orthorhombic Mg₄CN₄ in Pnma, no. 62 by ML-r²SCAN -> CBM effective mass 0.40 m_e
body-centered cubic Ru, dilute Cu dopant by ML-r²SCAN -> solution energy relative to the elemental solute 0.69 eV
rhombohedral Pd₉Bi₄VBa₄ in R3m, no. 160 by ML-r2SCAN+rVV10 -> formation energy per atom -0.58 eV per atom
orthorhombic MoW₂Er₂O₁₂ in P2₁2₁2₁, no. 19 by ML-HSE -> high-frequency dielectric constant 2.88